These calculated values have been blurred a little, so none is exact.

For the (3-/-) transition level above the valence band of the O-H pair (O(i)–H(i)) in β-trisilicon tetranitride (remark: the host may rearrange around H_i–O_i(-1)), approximate HSE yields 5.37 eV.
For the vacancy-Sc pair (VO–ScMg) in magnesia, the complex binding energy for (Sc(Mg)-V(O)) (q = 0) formed from Sc(Mg) (q = 0) + V(O) (q = 0) (isolated defects minus complex) at the approximate r²SCAN level of theory is about 0.3 eV.
According to approximate PBE0, the (-/+) transition level above the valence band for the vacancy-Ca pair (VO–CaGa) in beta-gallia equals about 2.7 eV.
In the approximate r2SCAN+rVV10 with HSE06 band edges description of Pnma BaSi2O5(100) on F-43m CdTe(111)B, the barrier height for electrons going from CdTe to BaSi2O5 is 1.9 eV.
When P-3m1 ZrSe2(0001) on Ama2 Sr2GeSe4(010) is treated with approximate r2SCAN+rVV10, the work of separation per unit area is about 0.44 J m⁻².
